Bi2(SeO4)(TeO3)2 (space group C2/c), (100) surface, from the bulk band edges by ML-r2SCAN → VBM depth below vacuum 6.95 eV
Ni3Ir on top of Al2O3, with 7 O/nm² at the interface by ML-r2SCAN (remark: a learned potential made the glass) → work of adhesion W_ad for rigid separation 1.86 J m-2
amorphous Ge16Se37S47 by ML-r2SCAN (remark: a learned potential made the glass) → ε(0) 6.14
stack of two Bi monolayers by ML-r²SCAN+rVV10 (remark: this method failed a lab check) → interfacial work of separation 0.374 J m-2
Ag9Pt3Au8 (space group I4/mmm, #139) by ML-r2SCAN → direction-averaged coefficient of linear thermal expansion (CLTE) at 300 K 16.0 ppm/°C
CaGaO(BO3) (space group Ccc2, #37) by ML-r2SCAN → static ε_r 6.8
calcium selenate (space group Cmcm, #63), carbon on the oxygen site (C_O) by ML-DD-RSH-CAM (remark: further charges may be stable) → transition level ε(+/0) measured from the VBM 5.19 eV
β-Al0.75In0.5Ga0.75O3/β-Al1.5Ga0.5O3 on β-Al1.25Ga0.75O3(−201) by an ML model of a dielectric-dependent hybrid+SOC (remark: this method failed a lab check) → ΔE_v (β-Al0.75In0.5Ga0.75O3 relative to β-Al1.5Ga0.5O3) 0.78 eV
Cu3PdSe4 (space group Cmmm, #65) by ML-r²SCAN+U+rVV10 → elastic shear modulus 18.0 GPa
ordered Zn0.5Mg0.5Te (space group P-4m2, #115) by ML-r²SCAN+rVV10 → average electron effective mass 0.171 m_0
Fm-3m BaSe(100) on Pnma SrCaSi(101) by ML-r²SCAN+rVV10 with HSE06 band edges → ΔE_v (BaSe relative to SrCaSi) -2.18 eV
Ir2CuZn8 (space group Immm, #71) by ML-r2SCAN → elastic shear modulus 44.3 GPa